Rough figures, taken from calculations and perturbed at random

monoclinic HfO2, complex of substitutional tin on the hafnium sublattice and a N_i interstitial | approximate HSE06 (remark: Sn_Hf–N_i(+5) may not be converged; N_i can rearrange into a lower defect) | binding energy with the Fermi level at the host's own trapped hole's level: 0.83 eV
cubic GaAs, nearest-neighbor pair of a Se_As substitution and a Se_As substitution | approximate HSE06 | binding energy of the pair in charge state +2: -0.18 eV
silicon, Pt atom occupying a Si site paired with a Sb_Si substitution | approximate HSE06 | binding energy for E_F pinned at the valence band's top: -0.04 eV
rhombohedral LaAlO3, Hf_Al-Si_Al complex | approximate HSE06 | pair binding energy at total charge +2: -0.23 eV
α-quartz SiO2, C_O substitution paired with substitutional Zr on the Si sublattice | approximate HSE06 (remark: C_O–Zr_Si(+4) has rearranged away from the named sites; C_O–Zr_Si(+4) may not be converged; the host may rearrange around C_O–Zr_Si(+4); a lower state of C_O–Zr_Si(+4) may be missing) | fixed-charge binding energy (q = +4): 3.12 eV
theta-Al2O3 (space group C2/m), interstitial H next to interstitial H | approximate HSE06 | pair binding energy (H_i(+1) + H_i(+1) → H_i–H_i(+2)): -0.93 eV
wurtzite GaN, Mn on Ga's site next to Si on Ga's site | approximate HSE06 | binding energy, neutral complex from neutral partners: 2.24 eV
crystalline InGaZnO4, with Ga and Zn ordered in rows, nearest-neighbor pair of Al in place of one Zn atom and Al replacing a Zn atom | approximate HSE06 | Fermi-level-dependent binding energy at mid-gap: -0.3 eV
monoclinic ZrO2, Ge on Zr's site next to a vacancy of Zr | approximate HSE06 (remark: Ge_Zr–v_Zr(-4) may not be converged; v_Zr can rearrange into a lower defect) | binding energy (positive if they attract) (Ge_Zr(0) + v_Zr(-4) → Ge_Zr–v_Zr(-4)): 0.3 eV
bixbyite In2O3 (space group Ia-3), oxygen atom at an interstitial site beside gallium substituting for indium | approximate HSE06 | neutral-state association energy: 0.85 eV
diamond, single Al atom replacing C immediately neighbouring a single C vacancy | approximate HSE06 (remark: Al_C–v_C(-3) may not be converged) | energy gain upon Al_C(-1) + v_C(-2) → Al_C–v_C(-3): 7.24 eV
rutile SnO2, Nb_Sn-Sb_Sn complex | approximate HSE06 | neutral-state association energy: -0.52 eV